Estimates, from a fitted model

For each compound: ML-estimated band gap [electronvolts]; ML-estimated formation enthalpy [eV/atom]; ML-estimated thermal conductivity [W/(m K)]; ML-estimated modulus of compression [GPa]; ML-estimated Debye characteristic temperature [K]
BiNaRb2Br6 (Fm-3m): 2.51, -1.46, 0.359, 16, 140
Cd0.05In0.95Te0.1As0.9: 0.54, -0.28, 4.71, 56, 228
W2AlPrO9: 3.81, -2.79, 2.16, 100, 370
Tl3Er2Rb2PS8: 2.41, -1.28, 0.60, 30, 178
Sn0.9Ca0.1Se: 0.81, -0.57, 0.73, 40, 203
Ba2LaAg4.25Cu0.75S6: 1.90, -1.22, 0.414, 53, 225
GeTeS4: 1.97, -0.20, 1.48, 20, 212
Sn0.1Ti0.9Se2: 0.09, -1.14, 2.48, 39, 225
OsSi0.6Sn0.4: 0.53, -0.22, 11.9, 210, 285
Cd4Sb2I2.91Cl0.09: 1.82, -0.41, 0.60, 26, 135
Ce3Ta0.92V0.08O7: 2.68, -3.66, 1.48, 130, 387
BiGdP2O8: 5.05, -2.69, 1.87, 100, 392
Br3N5: 3.09, 0.49, 2.20, 8, 144
Zn0.99Ga0.01As0.01S0.99: 3.53, -1.04, 13.5, 76, 342
Ba0.8Sr0.2Tm2O4: 5.15, -3.70, 1.92, 130, 381
KLi0.9Cu0.1Te: 2.62, -1.15, 1.20, 22, 207
Zn0.9Sn0.1S: 2.96, -0.96, 3.36, 68, 322
Cs3Bi1.51Sb0.49Br9: 2.47, -1.34, 0.234, 13, 124
CoS3: 1.22, -0.44, 8.1, 90, 485
CdErRbS3: 3.22, -1.66, 1.38, 35, 216
ordered AgSb7Se4.5S6.5: 1.27, -0.25, 0.81, 30, 189
K0.19Sr0.998Ce0.001PSe4.811: 2.25, -0.82, 0.82, 24, 184
K0.4Rb2.6Ta3B2O12: 4.21, -2.83, 1.98, 140, 408
CsInF4: 6.91, -2.92, 1.93, 36, 242
SiMn2O3F2: 6.23, -2.86, 3.02, 110, 493
Ba6VN5Br2: 1.51, -1.38, 1.14, 41, 193
PN3O6: 3.61, -0.65, 2.47, 12, 249
Ag5GaSe4 (P2_1/m): 0.99, -0.27, 0.292, 48, 164
Cu2ZnSn0.1Zr0.9S4: 2.05, -0.97, 1.85, 70, 295
In4GeS7: 2.10, -0.65, 1.18, 44, 244
Cs2Se: 3.26, -1.32, 0.78, 14, 114
CsZnB0.99Al0.01P2O8: 6.67, -2.54, 1.55, 41, 363